Estimates, from a fitted model

For each compound: ML-estimated bandgap [electron-volts]; ML-estimated Debye temperature [kelvins]
Al3Ti2CuS12 | 1.14 359
Fe6.66Mg0.07Zn0.21Si4O16 | 2.39 542
GeS1.94Te0.06 | 3.08 227
Zr0.54Ti0.46S3 | 1.41 316
Li0.85Te0.28As0.72Si0.15 | 1.31 262
Sn2SbS1.92Se0.08I3 (Cmcm, No. 63) | 1.58 147
CsPO2 | 5.16 194
CdLi2Se4Ge (Pna2_1, No. 33) | 2.31 229
Sb0.72Bi0.28SI | 1.70 146
Ba0.8Sr0.2O (Fm-3m, No. 225) | 4.14 299
Te4Cu3P | 0.74 227
ScBi2IO4 | 2.10 273
Si3GeO8 | 7.32 510
Ga3La2Na2O10 (I4/mmm, No. 139) | 4.10 475
CsLi2Cr2Sb5 | 0.17 184
KBa0.2Pb0.8CO3F | 4.32 260
ScZnCs2F7 | 8.23 276
Cu2AsKO5 | 2.63 349
K1.7Rb0.3In3CuSe6 | 1.64 177
Ta2Se8I0.9Br0.1 | 1.16 157
NaIrNbO5 | 1.11 365
Sr2GeTe2Se2 | 1.25 185
BaSbO2Br (I4/mmm, No. 139) | 3.47 204
K0.8Na1.2ZrGe4O11 (C2/c, No. 15) | 4.97 418